ML-r2SCAN meta-GGA predicts that KRbCo2PdO4 (space group Pc) has a predicted band gap of 0.80 eV.
ML-r2SCAN meta-GGA gives LaTi3Zn5AgW (space group P2/m) a predicted band gap of 0.00 eV.
ML-HSE06 hybrid DFT gives a vacant As site (VAs) in SrMg₂As₂ (space group P3̄m1, trigonal) (remark: further charges may be stable) a transition level above valence band (+1/0) of 1.89 eV.
an ML model of the study of a defect (r2SCAN, against HSE06's band edges, with one trapped carrier's self-interaction removed) predicts that the F interstitial (Fᵢ) in CaGeO₃ (space group Pnma, orthorhombic) (remark: further charges may be stable) has a defect's formation energy in mid-gap, under the growth that favours it of 4.28 eV.
ML-HSE06 hybrid DFT predicts that the BaNd₂S₄ (100) surface (space group Pnma, orthorhombic) (from the bulk band edges) (remark: 4f levels left out) has an ionization energy of 5.03 eV.
ML-r2SCAN meta-GGA predicts that F2Mg17 (space group R-3m) has a phonon-limited resistivity at 300 K of 14.6 μΩ cm.
ML-r2SCAN meta-GGA gives one magnesium and one silicon atom with their lattice sites swapped in MgSiO₃ (space group R3̄, rhombohedral) (charge: 0) an energy to exchange two nearby atoms of 2.24 eV.
ML-r2SCAN meta-GGA gives Nb₂InGa₅N₅ (space group R3m, rhombohedral) a mean linear thermal expansion at 300 K of 8.3 ppm/K.
ML-r2SCAN+U, with HSE06's ε∞ predicts that BiFe₂InO₆ (space group R3, rhombohedral) has a static dielectric constant of 29.9.
ML-r2SCAN meta-GGA gives Fe-doped Pt at 550 K a free energy of segregation to grain boundaries of 0.08 eV.
ML-HSE06 hybrid DFT predicts that La₂ZnNiS₆ (space group P4/mnc, tetragonal) has a predicted band gap of 0.20 eV.
ML-r2SCAN meta-GGA predicts that Nb3Ru3Os2CuGe (space group R3m) has a bulk modulus of 263 GPa.
ML-r2SCAN+U predicts that the Co₃V₂O₈ (100) surface (space group Cmc2₁, orthorhombic) (from the bulk band edges) has an ionization energy of 7.40 eV.
ML-r2SCAN+rVV10 with HSE06 band edges gives Sb(0001)/La₂O₃(0001) (A-type sesquioxide structure) an electron barrier of 3.14 eV.
ML-r2SCAN on a learned potential's paths gives La migration by the interstitial mechanism in La2Sn2O7 (space group P21/c) (charge: 3, path: the easiest) a migration barrier of 1.51 eV.
an ML model of a dielectric-dependent hybrid + SOC gives a β-Lu₀.₂₅In₀.₂₅Ga₁.₅O₃/β-Al₀.₂₅Ga₁.₇₅O₃ heterostructure, pseudomorphic on β-Al₀.₇₅Ga₁.₂₅O₃(001) (remark: this method failed a lab check) an electron barrier from the first layer into the second of 0.27 eV.
an ML model of the study of a defect (r2SCAN+rVV10, against HSE06's band edges, with one trapped carrier's self-interaction removed) predicts that Al substituting for Hf (AlHf) in Hf₂SnO₅ (space group P2₁/c, monoclinic) (remark: further charges may be stable) has a defect's formation energy in mid-gap, under the growth that favours it of 1.03 eV.
ML-r2SCAN meta-GGA gives Ti₃Mn₄Be₂S₁₂ (space group P6₃/m, hexagonal) a shear modulus of 33.9 GPa.
ML-r2SCAN meta-GGA predicts that MgZnGa (space group I4̄2m, tetragonal) has a plasma frequency of 6.12 eV.
ML-r2SCAN with HSE06 band edges gives ScNiGa2 on Si(001) (remark: this method failed a lab check) an electron barrier of 0.21 eV.
an ML model of a dielectric-dependent hybrid + SOC predicts that a β-Al₀.₇₅Ga₁.₂₅O₃/β-Al₁.₂₅Ga₀.₇₅O₃ heterostructure, pseudomorphic on β-Al₀.₅In₀.₂₅Ga₁.₂₅O₃(2̄01) (remark: this method failed a lab check) has an electron barrier from the first layer into the second of 0.44 eV.
ML-r2SCAN+rVV10 gives Pd(111)/PdCoO₂(011̄1) (delafossite structure) (remark: this method failed a lab check) a work of separation of 2.24 J/m².
ML-RPBE predicts that the (001) surface of Au4AlS4 (space group I-42m) has an adsorption energy of OH by RPBE of 0.87 eV.
ML-r2SCAN+rVV10 gives one zinc and one tellurium atom with their lattice sites swapped in Ti₂Zn₃Cd₂₈Te₃Se₃₂ (space group P6₃/m, hexagonal) (charge: 0) an energy to exchange two nearby atoms of 2.81 eV.